Estimates, from a fitted model

For each compound: ML-estimated thermal conductivity [W/(m K)]; ML-estimated temperature of fusion [K]; ML-estimated shear modulus G [gigapascals]
La5(SiSb)2: 1.1, 1783, 29.3
K<sub>3</sub>NaIrO<sub>4</sub>: 1.6, 1054, 18.2
Ca<sub>4</sub>ErAl<sub>3</sub>O<sub>10</sub>: 2.1, 2004, 61
ClF5 [C2/c]: 1.1, 167, 5.2
BeSb: 15, 1165, 53
CaMn<sub>0.5</sub>Ti<sub>0.5</sub>O<sub>3</sub>: 3.2, 2090, 104
ordered NaI<sub>0.25</sub>Cl<sub>0.75</sub>: 2.2, 996, 11.9
cubic NaGdTi2O6 [Pm-3m]: 2.9, 1942, 101
Zn2Ge0.0264Si0.4136Sn0.55Bi0.01: 16, 751, 33.8
orthorhombic BaCu<sub>2</sub> [Imma]: 31, 940, 14.1
LaCsTi<sub>2</sub>O<sub>6</sub>: 1.8, 1822, 67
TiSi<sub>2</sub>HSe<sub>6</sub>: 1.4, 871, 12.4
Ca4HoAl6As3O22: 2.1, 1730, 51
CeHfSb<sub>3</sub>: 5.9, 1666, 36.8
Fe1.023Mo0.3Sb0.7: 5.2, 1365, 53
FeSbTe: 4.8, 1251, 74
Rb<sub>3</sub>Zn<sub>3</sub>Sb<sub>2</sub>F<sub>15</sub>: 0.9, 853, 17.7
Sb<sub>0.9</sub>P<sub>0.1</sub>: 7.3, 777, 23.0
Zn<sub>8</sub>Fe<sub>2</sub>SnO<sub>12</sub>: 4.6, 1726, 45.9
Cs<sub>8</sub>Ca<sub>2</sub>PbBr<sub>14</sub>: 0.33, 915, 6.8
Dy<sub>3</sub>Zn<sub>3</sub>Sb<sub>5</sub>: 5.3, 1383, 33.6
LiEuS<sub>2</sub>: 2.8, 1549, 26.4
K12TlCoNi9O19: 2.4, 1228, 19.7
GeS<sub>0.44</sub>Se<sub>0.56</sub>: 1.4, 864, 20.9